- HgIn4As4Se (R3m), La on Hg's site: ML-HSE (remark: further charges may be stable) (+/0) level relative to the valence band maximum 0.29 eV